According to ML-HSE, TeH20C14SeBr14O12 in #8 has an estimated band gap of 2.99 eV.

At the ML-HSE level, S8VW4 in #194 shows an estimated band gap of 0.37 eV.

At the ML-HSE level, AgCoF11GeNi in #15 shows an estimated band gap of 2.20 eV.

According to ML-G0W0 with spin-orbit coupling, Ba5Ta4O15 in P-3m1 has an estimated band gap of 5.01 eV.

According to ML-HSE, SrCuC in C2/m has an estimated band gap of 0.00 eV.

At the ML-HSE level, LiO6TaTe in #146 shows an estimated band gap of 4.29 eV.

At the ML-HSE level, AuPd14Sc in #123 shows an estimated band gap of 0.00 eV.

According to an ML model of an optimally tuned hybrid with spin-orbit coupling, As3Bi2O18Ta3 in #15 has an estimated band gap of 5.05 eV.